Surrogate-model predictions

Within surrogate HSE, the iron-vacancy pair (Fe_{Zr}–V_{O}) in monoclinic ZrO2 is found to have an association energy (> 0 is attractive) for neutral defects of 4.77 eV.
The calcium-tin pair (Ca_{B}–Sn_{B}) in h-BN was studied in ML-predicted HSE, where its association energy (> 0 is attractive) for (Ca_{B}–Sn_{B})^• from Ca_{B}^× + Sn_{B}^• equals 0.99 eV.
The silver-palladium pair (Ag_{Si}–Pd_{Si}) in Si was studied in ML-estimated HSE, where its association energy (> 0 is attractive) for (Ag_{Si}–Pd_{Si})^× from Ag_{Si}^× + Pd_{Si}^× equals 1.58 eV.
The arsenic-tin pair (As_{O}–Sn_{Hf}) in monoclinic HfO2 (space group No. 14) was studied in estimated HSE, where its association energy (> 0 is attractive) for EF at midgap equals 0.73 eV.
Within ML-predicted HSE, the lanthanum-nitrogen pair (La_{Zn}–N_{O}) in ZnO is found to have an association energy (> 0 is attractive) for (La_{Zn}–N_{O})^× from La_{Zn}^• + N_{O}′ of 0.64 eV.
The boron-gallium pair (B_{In}–Ga_{P}) in InP was studied in ML-HSE, where its association energy (> 0 is attractive) for neutral defects equals 0.68 eV.
Within ML-HSE, the beryllium-sodium pair (Be_{Hf}–Na_{Si}) in hafnon (HfSiO4) (remark: shallow levels aren't counted) is found to have an E(2+/+) - E_VBM of 0.22 eV.
The boron-molybdenum pair (B_{Ge}–Mo_{Ge}) in alpha-quartz GeO2 (space group No. 152) was studied in ML-HSE, where its association energy (> 0 is attractive) for (B_{Ge}–Mo_{Ge})′ from B_{Ge}′ + Mo_{Ge}^× equals 0.32 eV.
The fluorine-indium pair (F_{C}–In_{Si}) in 4H-SiC was studied in ML-HSE, where its association energy (> 0 is attractive) for (F_{C}–In_{Si})^•• from F_{C}^••• + In_{Si}′ equals 2.62 eV.
The lanthanum-oxygen pair (La_{Al}–O_{Al}) in alpha-Al2O3 was studied in surrogate HSE, where its association energy (> 0 is attractive) for (La_{Al}–O_{Al})′′′′ from La_{Al}^× + O_{Al}′′′′ equals 1.55 eV.
Within surrogate HSE, the chlorine-copper pair (Cl_{N}–Cu_{i}) in GaN is found to have an association energy (> 0 is attractive) for neutral defects of 1.25 eV.
The boron-niobium pair (B_{Si}–Nb_{Si}) in β-Si3N4 was studied in ML-HSE, where its association energy (> 0 is attractive) for (B_{Si}–Nb_{Si})′′ from B_{Si}′ + Nb_{Si}′ equals -0.15 eV.
Within ML-predicted HSE, the iron-molybdenum pair (Fe_{Ga}–Mo_{Ga}) in monoclinic Ga2O3 (remark: shallow levels aren't counted) is found to have an E(0/-) - E_VBM of 3.84 eV.
The carbon-carbon pair (C_{W}–C_{W}) in 2H-WSe2 (space group No. 194) was studied in ML-HSE (remark: shallow levels aren't counted), where its E(0/-) - E_VBM equals 0.5 eV.
Within surrogate HSE, Al on Hf's site next to P on O's site in HfZrO4 (space group Pc) (an ordered alloy) (remark: shallow levels aren't counted) is found to have an E(4+/2+) - E_VBM of 2.48 eV.
Within surrogate r²SCAN, vacancy-mediated gallium diffusion on the carbon sublattice in diamond-cubic C (neutral charge state) is found to have a migration barrier of 8.14 eV.
Within ML-estimated HSE, the boron-oxygen pair (B_{Si}–O_{i}) in α-quartz SiO2 (space group No. 154) (remark: shallow levels aren't counted) is found to have an E(-/3-) - E_VBM of 5.49 eV.
Mg on W's site next to P on W's site in 2H-WS2 (space group P63/mmc) was studied in estimated HSE (remark: shallow levels aren't counted), where its E(2-/3-) - E_VBM equals 1.14 eV.
The lanthanum-tungsten pair (La_{Ga}–W_{In}) in ZnGaInO4 (space group No. 10) (an ordered alloy) was studied in ML-estimated HSE, where its association energy (> 0 is attractive) for EF at the CBM equals 0.15 eV.
Migration of the tungsten interstitial in cuprite Cu2O (6+ charge state) was studied in ML-estimated HSE, where its migration barrier equals 1.49 eV.
The sodium-scandium pair (Na_{Si}–Sc_{Si}) in ZrSiO4 (space group No. 141) was studied in ML-HSE, where its association energy (> 0 is attractive) for (Na_{Si}–Sc_{Si})′′′ from Na_{Si}′′ + Sc_{Si}′ equals -0.31 eV.
The tungsten-carbon pair (W_{Ca}–C_{i}) in fluorite CaF2 was studied in estimated HSE (remark: shallow levels aren't counted), where its E(4+/3+) - E_VBM equals 2.93 eV.
Migration of the manganese interstitial in orthorhombic Si2N2O (3+ charge state) was studied in ML-predicted HSE, where its migration barrier equals 0.55 eV.